Surrogate-model predictions

Sr3Ti2O7 (001) [I4/mmm] on a CuGaO2 (01-12) [R-3m] substrate / ML-predicted r2SCAN+rVV10 / work of separation: 0.91 J/m²